Pd(001)/ScN(001) (rock salt type) was studied in ML-r²SCAN+rVV10 with HSE06 band edges, where its electron Schottky barrier equals 0.2 eV.
Pt(001)/MgCO<sub>3</sub>(10−14) (calcite type) was studied in ML-r²SCAN+rVV10 with HSE06 band edges, where its electron Schottky barrier equals 3.6 eV.